Estimates from a network trained on simulations for possibly hypothetical materials (not calculations).

Within ML-r²SCAN, LaAu₅Al₂ (space group Immm) is found to have a shear modulus G of 29.4 GPa.
Within ML-r²SCAN with hybrid band edges, an a-MgO/InAlAs₂ gate stack (remark: a learned potential made the glass; this method failed a lab check) is found to have a conduction band discontinuity ΔE_c (positive if higher in MgO) of 1.30 eV.
C₁₄H₁₅NO₆ (space group P1̄) was studied in ML-r²SCAN+rVV10, where its B_0 equals 15.5 GPa.
Within ML-r²SCAN+rVV10, Ca3(BO3)As (space group P63/mmc) is found to have an isotope-pure κ_ph at T = 300 K, averaged over directions (BTE, r2SCAN) of 3.5 W/(m·K).
an In₃Ca/a-HfO₂ stack was studied in ML-r²SCAN (remark: a learned potential made the glass), where its unrelaxed work of adhesion equals 1.76 J m⁻².
Cl in Co at 550 K was studied in ML-r²SCAN, where its free energy of grain boundary segregation equals -1.25 eV.
Pm-3m KMgF3(100) on I-42d CuBSe2(101) was studied in ML-r²SCAN+rVV10 with HSE06 band edges, where its valence band discontinuity ΔE_v (positive if higher in KMgF₃) equals -4.78 eV.
Within ML-r²SCAN+D3, glassy germanium-silicon-tellurium (28 at.% Ge, 12 at.% Si and 60 at.% Te) (remark: a learned potential made the glass) is found to have a predicted band gap (tail states excluded) of 1.02 eV.
Al3Pd on amorphous SiO2 was studied in ML-r²SCAN (remark: a learned potential made the glass), where its unrelaxed work of adhesion equals 0.70 J m⁻².
Within ML-r²SCAN, CuAl on Si(110), with segregated Au is found to have an interface energy E_int of 1.00 J m⁻².
Within ML-HSE06 with spin–orbit coupling, MgS0.875Te0.125/GaAs on Zn0.6875Cd0.3125Se(110) (remark: this method failed a lab check) is found to have a valence band discontinuity ΔE_v (positive if higher in MgS₀.₈₇₅Te₀.₁₂₅) of -1.71 eV.
Within ML-r²SCAN, Sr₂LaTiZn₂Ga₆Fe₃ (space group Cm) is found to have a heat of formation of -0.31 eV per atom.